Surrogate-model predictions

Cmcm ZrSi2(001) on I4/mmm MoSi2(001)
functional: ML-predicted r2SCAN+rVV10
work of separation: 2.56 J/m²

rhombohedral CdCN2(01-12) with a bcc Nb(110) overlayer
functional: ML-predicted r2SCAN+rVV10
remark: this method failed a lab check: work of separation
work of separation: 2.82 J/m²